Estimates, from a fitted model

Columns: ML-estimated elastic constant C11 [GPa]; ML-estimated atomic volume [Å³]; ML-estimated polycrystalline bulk modulus [gigapascals]
GdTlZn$_{3}$Se$_{5}$ = 76 25 44
Zr$_{0.01}$Cu$_{0.99}$ = 168 11.9 140
Al$_{2}$Ga$_{7}$N$_{9}$ = 362 11.2 200
LaRu$_{4}$Mn$_{12}$ = 171 14.4 130
cubic Co$_{0.194}$Te$_{2}$Ir$_{0.776}$ [Pa-3] = 167 23 110
Li$_{2}$PrTi$_{2}$N = 139 16.9 75
KCsCl2 = 37.9 35 17
GdPt2B2C = 303 12.9 210